# Predictions of a model fitted to DFT for materials that may not exist

We ran ML-r²SCAN on Al1 C4 Ti3 (Pm-3m) and found that its vibrational zero-point energy is 79 meV atom⁻¹. We ran ML-r²SCAN on Ba3 O15 Ta4 Zr1 (P4/mbm) and found that its vibrational zero-point energy is 61 meV atom⁻¹. We ran ML-r2SCAN+rVV10 on LiPaAg2TeO8 (Cc) and found that its vibrational zero-point energy is 61 meV atom⁻¹. We ran ML-r²SCAN on Rb5S5Cl (Pmn21) and found that its vibrational zero-point energy is 25 meV atom⁻¹.